melt-quenched amorphous hafnium aluminum oxynitride (Hf0.78Al0.22O0.985N0.604)
functional: ML-r2SCAN
remark: a learned potential made the glass
static dielectric constant: 21

trigonal lithium iron ruthenium oxide Li2Fe2Ru2O9(0001) surface (P-3c1, #165), from the bulk band edges
functional: ML-HSE06
ionisation energy: 6.9 eV

monoclinic Cs7K7RbLiSe8 (P2_1/m, #11)
functional: ML-r2SCAN+rVV10
hole effective mass: 5 m_e

rhombohedral Eu3Zn12Sb3Ir5 (R-3, #148)
functional: ML-r2SCAN
estimated band-gap energy: 0.0 eV

interface of InxAl1−xSb (x = 0.4375) with gallium antimonide, strained to GaSb (110)
functional: ML-HSE06 + SOC
remark: this method failed a lab check
E_c(GaSb) - E_c(In0.4375Al0.5625Sb): -0.3 eV

crystalline Mo3Be on amorphous HfO2 with 7 O/nm² between them
functional: ML-r2SCAN
remark: a learned potential made the glass
ideal work of separation with unrelaxed surfaces: 2.5 J/m2

interface of In0.75Ga0.25As0.875Sb0.125 with InxGa1−xP (x = 0.4375), strained to In0.25Al0.75As (001)
functional: ML-HSE06 + SOC
remark: this method failed a lab check
E_c(In0.4375Ga0.5625P) - E_c(In0.75Ga0.25As0.875Sb0.125): 0.7 eV

tetragonal Zr2CO (I4_1/amd, #141)
functional: ML-r2SCAN
ΔE_f: -1.9 eV atom⁻¹